Estimated by a model fitted to DFT

formula	symmetry	case	functional	result
3C-carborundum	F-43m	complex formed by the nickel interstitial and the nickel interstitial	estimated hybrid DFT (HSE06)	binding energy of the complex (Ni_i^{0} + Ni_i^{+} ⇌ (Ni_i-Ni_i)^{+}, energy released on pairing) 0.43 eV
HfO2	Pca21	Lu on Hf's site next to W on Hf's site	ML-hybrid DFT (HSE06)	binding energy of the complex (Lu_Hf^{-} + W_Hf^{3-} ⇌ (Lu_Hf-W_Hf)^{4-}, energy released on pairing) -0.29 eV